Output of a DFT surrogate for materials that may not exist (not simulated directly).

amorphous Si92Sr8 oxynitride with 9% N was studied in ML-HSE06 (remark: a learned potential made the glass), where its predicted gap with tail states equals 4.9 eV. Within ML-HSE06, triclinic C3H5F6SnN4O3P (space group No. 2) is found to have a predicted band gap of 5.7 eV. A (001)-oriented surface of triclinic AgTiSc3ZrS8 (space group No. 1) was studied in ML-RPBE, where its adsorption energy of N by RPBE equals 1.0 eV. Within ML-r2SCAN+rVV10 with HSE06 band edges, a cubic TiW(111) [bcc (111)] contact to hexagonal BaAgP(0001) (remark: this method failed a lab check) is found to have an electron barrier of 0.6 eV. H in an interstitial position (H_i) in tetragonal Al2CTe (space group No. 122) was studied in an ML model of the study of a defect (r2SCAN, against HSE06's band edges) (remark: further charges may be stable), where its defect's formation energy in mid-gap, under the growth that favours it equals 0.8 eV. monoclinic Ti4Cu4PbSr7O24 (space group No. 3) was studied in ML-r2SCAN+U, where its energy of formation equals -2.5 eV per atom. A Sb-for-Sn substitution (Sb_Sn) in tetragonal SnBe2SiP4 (space group No. 82) (in the growth environment that most promotes this defect) was studied in ML-r2SCAN with HSE06 band edges (remark: further charges may be stable), where its formation energy with Fermi level in mid gap equals 0.8 eV. Within ML-r2SCAN+rVV10, cubic BaZrO3(100) on tetragonal InGaSb2(001) [zincblende (100)] (remark: this method failed a lab check) is found to have a work of separation of 0.9 J/m². monoclinic Pt2Ag2Mg2Se9 (space group No. 6) was studied in ML-r²SCAN, where its predicted band gap equals 0.0 eV. Rh(001) on KTaO3(110) (cubic perovskite structure) was studied in ML-r2SCAN+rVV10 with HSE06 band edges, where its electron barrier equals 0.1 eV. orthorhombic Ga3Pt2Hf3 (space group No. 63) was studied in ML-r²SCAN, where its plasma frequency equals 3.3 eV. triclinic Fe2(C2O4)(HTaO4)2·2H2O (space group No. 2) was studied in ML-r2SCAN+U+rVV10 (remark: without LO-TO splitting), where its top optical phonon equals 3772 cm⁻¹.